Crystal, Symmetry, Case, Functional, Remark, Result
amorphous Si54Y36Ac10 oxynitride with 11% N, -, -, an ML model of a learned potential, -, mass density (ρ) 3.98 g/cc
Cd-doped Cu at 500 K, -, -, ML-DFT (r2SCAN), -, free energy of solute segregation to grain boundaries -0.51 eV
Ti2PdIr2(010), No. 71, -, an ML model of the study of adsorption in HSE06 (starting from r2SCAN+rVV10's structures), -, CO adsorption energy (HSE06) -2.10 eV
SrTmBeTaO6(100), No. 4, -, ML-DFT (r2SCAN), 4f levels left out, IP 6.15 eV
Ni(001) bonded to SrMoO4(001), -, -, ML-r2SCAN+rVV10 with HSE06 band edges, -, n-type Schottky barrier height 0.96 eV
RbThF5, No. 57, -, ML-r2SCAN+rVV10, -, formation energy -3.92 eV per atom
Au5Ge2As3(10-1), No. 1, -, ML-RPBE, -, CO adsorption energy (RPBE) -0.18 eV
Rb4CdF6, R-3c, at 300 K, ML-DFT (r2SCAN), -, lattice thermal conductivity without isotope scattering 0.98 W/m-K
Zn3Ni16Pt14Au24, No. 12, -, ML-DFT (r2SCAN), -, estimated E_gap 0.00 eV
"largely disordered C/a-Al2O3 interface, interfacial oxygen 7 nm⁻²", -, -, ML-DFT (r2SCAN), a learned potential made the glass, W_sep (unrelaxed) 2.08 J m⁻²
Li2Mn3GaO8, No. 12, -, ML-r2SCAN+U, -, electron effective mass m* 1.50 m_e
As2O5, No. 19, -, ML-DFT (r2SCAN), -, total (electronic + ionic) dielectric constant 8.9